Approximate values from a learned model for known or invented materials.

compound	space group	functional	result
SrRaO2	R-3m, No. 166	ML-HSE06, on the structure from r2SCAN	electronic permittivity in HSE06 3.62
AlGaNiO4	Cmcm, No. 63	ML-PBEsol+U	electronic permittivity 3.97
CsNbO3 (cesium niobate)	R3m, No. 160	ML-DFT (r2SCAN)	electronic permittivity by r2SCAN 4.47
Na3Ti2Nb9Pb4O36	P-1, No. 2	ML-DFT (r2SCAN)	electronic permittivity 5.42